Surrogate-model predictions

When P63/mmc ZrNi3(0001) on Fm-3m Au(110) is calculated with ML-predicted r2SCAN+rVV10, the work of separation is 3.16 J/m². When In(110) (I4/mmm) deposited on MgF<sub>2</sub>(101) (P4<sub>2</sub>/mnm) is calculated with ML-predicted r2SCAN+rVV10 (remark: this method failed a lab check: work of separation), the work of separation is 0.26 J/m². We ran ML-predicted r2SCAN+rVV10 on HfSi<sub>2</sub>(010) (Cmcm) deposited on RuB<sub>2</sub>(110) (Pmmn) and found that its work of separation is 3.32 J/m². When Ni<sub>3</sub>Sn<sub>4</sub>(100) (C2/m) deposited on ZnO(10-10) (P6<sub>3</sub>mc) is calculated with ML-predicted r2SCAN+rVV10 (remark: this method failed a lab check: work of separation), the work of separation is 1.81 J/m². We ran ML-predicted r2SCAN+rVV10 on CrO<sub>2</sub>(101) (P4<sub>2</sub>/mnm) deposited on SrMg<sub>2</sub>As<sub>2</sub>(0001) (P-3m1) (remark: this method failed a lab check: work of separation) and found that its work of separation is 1.54 J/m². We ran ML-predicted r2SCAN+rVV10 on Fm-3m ThN(100) on Pnma Sr3SiO(010) (remark: this method failed a lab check: work of separation) and found that its work of separation is 1.22 J/m². We ran ML-predicted r2SCAN+rVV10 on Ir(001)/CoSi(110) (remark: this method has passed no lab check, and failed one on pairs that react) and found that its work of separation is 4.52 J/m². We ran ML-predicted r2SCAN+rVV10 on OsAl<sub>2</sub>(001) (I4/mmm) deposited on PtS<sub>2</sub>(0001) (P-3m1) and found that its work of separation is 1.57 J/m².